Machine-learning estimates, not calculations

ML-r²SCAN+rVV10 predicts that Pnnm CrB4(100) on Fm-3m TaC(100) has an interfacial work of separation of 3.5 J/m².

ML-r²SCAN+rVV10 predicts that Fm-3m Cu(100) on I4/mmm VNi3(112) has an interfacial work of separation of 3.9 J/m².

ML-r²SCAN+rVV10 predicts that the monoclinic GdNbO4 (22-1)/triclinic Bi4O7 (010) interface has an interfacial work of separation of 0.5 J/m².

ML-r²SCAN+rVV10 gives Fm-3m Rh2P(110) on P213 RuGe(110) (remark: this method failed a lab check: work of separation) an interfacial work of separation of 2.8 J/m².

ML-r²SCAN+rVV10 predicts that the orthorhombic V2C (110)/orthorhombic LaInO3 (001) interface (remark: this method failed a lab check: work of separation) has an interfacial work of separation of 3.4 J/m².

ML-r²SCAN+rVV10 predicts that the rhombohedral As (0001)/tetragonal Bi2O2Se (112) interface (remark: this method failed a lab check: work of separation) has an interfacial work of separation of 0.4 J/m².

ML-r²SCAN+rVV10 gives Pnnm OsP2(010) on Fdd2 Sr3P4(110) an interfacial work of separation of 1.2 J/m².

ML-r²SCAN+rVV10 gives the cubic LiGa (111)/orthorhombic GeS (100) interface (remark: this method failed a lab check: work of separation) an interfacial work of separation of 0.7 J/m².